Estimates for ideal, clean interfaces

According to ML-estimated r2SCAN+rVV10, Pnma PtSi(011)/Cmcm Pd$_3$S(001) has a work of separation of 2.79 J m-2. According to ML-estimated r2SCAN+rVV10, Pnma NdRhO$_3$(100)/F-43m ScPtSb(110) has a work of separation of 2.61 J m-2.